At the ML-DFT-HSE06 level, ordered Sn<sub>0.25</sub>Si<sub>0.75</sub>S<sub>2</sub> [P3<sub>2</sub>21] shows an estimated band gap of 2.69 eV.